# Learned estimates of DFT results for known or invented materials

With ML-r2SCAN meta-GGA, we obtain for CaPdAu$_{6}$ (space group P4/mmm) a real dielectric function ε$_{1}$(633 nm) of -8.
Calculations on Sr$_{4}$MnP$_{4}$ (space group P4$_{2}$/nmc) with ML-r2SCAN meta-GGA yield a real dielectric function ε$_{1}$(633 nm) of 8.
Calculations on Zr$_{40}$Bi$_{2}$Ir$_{2}$Pt$_{7}$ (space group Amm2) with ML-r2SCAN meta-GGA yield a real dielectric function ε$_{1}$(633 nm) of -4.
Calculations on Bi$_{4}$Te$_{2}$Se (space group R$\bar{3}$m) with ML-r²SCAN+rVV10 yield a real dielectric function ε$_{1}$(633 nm) of 18.
With ML-r2SCAN meta-GGA, we obtain for Sr$_{5}$Pt (space group P4/mmm) a real dielectric function ε$_{1}$(633 nm) of -8.
With ML-r2SCAN meta-GGA, we obtain for HfFe$_{4}$Ag (space group F$\bar{4}$3m) a real dielectric function ε$_{1}$(633 nm) of -6.
Calculations on Zr2GeN (space group Cmcm) with ML-r2SCAN meta-GGA yield a real dielectric function ε$_{1}$(633 nm) of 1.
With ML-r2SCAN meta-GGA, we obtain for FeV4S8 (space group F-43m) a real dielectric function ε$_{1}$(633 nm) of 8.